Q: What does ML-r²SCAN+U give for NiCaH3BP2O10 (#15)?
A: The E_f is -2.26 eV per atom.

Q: What does ML-r²SCAN+rVV10 give for Sn(100) on Ga2O3(100) (β-gallia structure) (remark: this method failed a lab check)?
A: The ideal work of separation (W_sep) is 0.41 J/m^2.

Task: estimate the ML-DFT (r2SCAN) result for Sn3AmDyBO11 (#62) (temperature: 300).
Answer: lattice contribution to the thermal conductivity at 300 K (directional average, single isotope per element, r2SCAN + BTE) 3.6 W/mK

Task: estimate the ML-DFT (r2SCAN) result for the (100) surface of La3MgN3 (P4/mmm).
Answer: workfunction 2.33 eV

Q: What does ML-DD-RSH-CAM give for a selenium substitutional (Se_{C}) in C (carbon) (#227) (remark: further charges may be stable)?
A: The (0/+1) donor level above the valence band is 3.75 eV.

Task: estimate the ML-DFT (r2SCAN) result for Ca6Zn6B3P4Rh3 (#166).
Answer: modulus of rigidity (G) 46.2 GPa

Task: estimate the ML-hybrid DFT (HSE06) result for C30H32N2O8 (#2).
Answer: predicted electronic band gap 3.32 eV

Q: What does ML-r²SCAN+rVV10 give for Si33P7.2O11.4N48.4 glass (remark: a learned potential made the glass)?
A: The modulus of elasticity is 219 GPa.